These calculated values have been blurred a little, so none is exact

Within approximate r2SCAN, the +2 state of substitutional S on the O sublattice diffusing with a O vacancy in HfO2 (polar orthorhombic) is found to have a long-range migration barrier (along [0 0 1]) of 1.66 eV.

Within approximate r2SCAN, Na_int [+1] in orthorhombic YF3 is found to have a migration barrier (along [0 1 0]) of 1.64 eV.

Within approximate HSE06, Al on the Si site next to a Si interstitial in diamond cubic Si (remark: Al_Si–Si_i(+1) has rearranged away from the named sites) is found to have a binding energy (positive if they attract) (Al_Si(-1) + Si_i(+2) → Al_Si–Si_i(+1)) of 1.34 eV.

Within approximate HSE06, the 1NN complex of substitutional C on the Al site with Si occupying one Al site in α-Al2O3 (remark: C_Al–Si_Al(-4) can rearrange into a lower defect; C_Al–Si_Al(-4) has rearranged away from the named sites; the host may rearrange around C_Al–Si_Al(-4); C_Al–Si_Al(-4) may not be converged; the host may rearrange around C_Al(-3); some electrons of Si_Al(-3) may be the host's own) is found to have an equilibrium binding energy at the conduction band's bottom of 2.08 eV.